However they are worded, all statements below give machine-learned estimates of the named method's results, not calculations or measurements. Some random noise has been added.

The short answer is that the ML-r2SCAN minimum segregation energy (interface minus semiconductor interior, at the most favourable site) for an interface between zirconium monosilicide and silicon (110) containing a single Sn atom replacing Si (remark: an idealized interface) is -0.1 eV.
The short answer is that the ML-r2SCAN dopant segregation energy for a single Nb interstitial at the interface that germanium (111) forms with nickel disilicide (remark: an idealized interface) is about -4.1 eV.
Checked the ML-r2SCAN best-site segregation energy for the Se_Ge substitutional defect at the rhodium silicide/germanium (110) interface (remark: an idealized interface) and got -2.2 eV.
Q: What is the ML-r2SCAN best-site segregation energy (interface minus semiconductor interior) for Nb at an interstitial site placed at the palladium monogermanide-on-silicon (001) interface (remark: an idealized interface)? A: -1.9 eV.
If ML-r2SCAN is used for pentatantalum trisilicide on germanium (001) with one Fe atom in an interstitial position at the interface (remark: an idealized interface), the resulting segregation energy (best interface site versus semiconductor bulk, negative values favour pile-up) is -3.69 eV.
Next is an interstitial Pd atom sitting between the niobium trialuminide film and the silicon (111) surface (remark: an idealized interface), where ML-r2SCAN puts the segregation energy (energy change on moving the dopant from inside the semiconductor to its most stable interface site) at -1.8 eV.
What does ML-r2SCAN give for the interface segregation energy of a single Mn interstitial at the interface of SiGe (001) with an overlayer of lanthanum monoselenide (relaxed from COD 1539378) (remark: an idealized interface)? -0.65 eV.
Within ML-r2SCAN, the segregation energy per dopant atom for Al occupying one Si site at the boundary between silicon (001) and a film of nickel (remark: an idealized interface) comes to about -1.24 eV.
Density functional theory with ML-r2SCAN puts the interface segregation energy (lowest-energy interface site minus semiconductor bulk site) for the Cl interstitial where a-B0.9Hf0.1O1.55 meets silicon (001) (remark: an idealized interface; a learned potential made the glass) at about -4.5 eV.
ML-r2SCAN | the lanthanum monosilicide (FeB type)/germanium (110) interface with B at an interstitial site (remark: an idealized interface) | dopant segregation energy | -2.0 eV
For an interstitial Zn atom at an interface site in the tantalum nitride (rock salt)/SiGe (110) stack (remark: an idealized interface), ML-r2SCAN gives the segregation energy as -2.7 eV.
For a single Li interstitial sitting between the osmium (hcp) film and the silicon (110) surface (remark: an idealized interface), the segregation energy (dopant energy at the best interface site minus that inside the semiconductor) expected from ML-r2SCAN is -0.7 eV.
ML-r2SCAN dopant segregation energy for vanadium on SiGe (110) with the Na interstitial at the interface (remark: an idealized interface): -1.0 eV.
ML-r2SCAN interfacial segregation energy (energy at the preferred interface site, taking the semiconductor interior as zero) for Zn at a site normally held by Si at the junction of a-Sn0.6Zn0.4O1.6 and silicon (001) (remark: an idealized interface; a learned potential made the glass): -2.09 eV.
Question: For interstitial Cr at the germanium (001) face beneath a layer of Pt3Sn (remark: an idealized interface), what is the segregation energy (minimum dopant energy over interface sites minus its energy within the semiconductor) in ML-r2SCAN? Answer: about -2.5 eV.
Next is substitutional In at the interface of silicon (001) with an overlayer of a-Hf2La2O7 (remark: an idealized interface; a learned potential made the glass), where ML-r2SCAN puts the segregation energy (best interface site versus semiconductor bulk, negative values favour pile-up) at about -0.3 eV.
For reference, the ML-r2SCAN interface segregation energy (referenced to the dopant inside the semiconductor, negative if the best interface site attracts it) for a single Pd interstitial at the germanium (110) face beneath a layer of V3Ge (remark: an idealized interface) is -2.2 eV.
